Estimates, from a fitted model

For each compound: ML-estimated bulk modulus K [GPa]; ML-estimated Debye temperature Θ_D [K]
lithium thulium oxide | 108 430
Mn2Mo3N | 239 420
H5Ca3N [Pnma] | 49.5 537
Co85Si15 | 196 458
Cs3GdCl6 | 16.3 148
SrCo2 | 74 237
Ir0.98Pd0.02Ge | 176 214
Li2B2Se7 | 22.6 202
K4Sr3Ge2N6 | 57 314
LiSr2HAl3 | 38.8 361
Ba0.92Fe3.6Pd0.4Sb12.04 | 87 280
Li2PdS3 | 48.4 299
Ce2Zr | 34.2 163
Au0.1Pd0.9Te2 | 63 207
In3Sb2 | 44.8 162
Ti2.86N3.49O0.51 | 263 739
Ni2Mo3C0.23N0.77 | 341 518
La3Pt7 | 142 222
CeCo2Zr2 | 81 219
Nd2Ag4TeSe4 | 52 185
Ba0.5La0.5FeO2.833 | 140 432
Mn2.43Fe0.47Ca0.114Ba0.006Al1.98Ge3O12 [Ia-3d] | 172 608
Tl1.73Cd0.27Mn2O7 | 196 373
K2SeF6 | 20.7 234
Yb2S4O11 [C2/c] | 25.3 268
Ca0.16Ba1.84N | 22.1 125
MgAsSe3 | 31.9 211
Re3H6C5NO7 | 21.6 242
POs3 | 335 307
HfC0.783N0.087 | 233 500
V2Al5.05Ge15.15 [Fd-3m] | 92 360
NiP2Ca2O8 | 85 514